Estimates, from a fitted model

Columns: ML-estimated photoelectric work function [electron volts]; ML-estimated maximum zone-centre phonon frequency [cm⁻¹]; ML-estimated bulk modulus [gigapascals]; ML-estimated thermal conductivity [W m⁻¹ K⁻¹]
CdS0.6Te0.4: 4.85, 288, 53, 2.75
Co4Ti3Sr2Ge4C3: 3.07, 658, 119, 11.8
TlBi0.12Sb0.88Te2: 4.76, 123, 33.6, 0.80
NiC6: 5.34, 1608, 176, 49.3
P0.98Se0.02: 4.64, 518, 22.1, 11.2
SbInTeSe2: 5.23, 206, 33.2, 0.56
Bi8KCsSe13: 4.80, 183, 31.2, 0.52
Pt7S8: 5.54, 449, 126, 24.8
PbLa: 3.45, 113, 52, 11.6